According to ML-DD-r2SCANH with spin-orbit coupling, tetragonal K₂UO₄ in I4/mmm has a predicted band gap of 5.0 eV.